Surrogate-model predictions for possibly hypothetical materials (not simulated directly):

ML-r²SCAN+rVV10, quasi-harmonic to first order run on Ac₂SbTe [P6₃/mmc, no. 194] finished: mean linear thermal expansion coefficient at 300 K from r2SCAN = 10.1 ppm/°C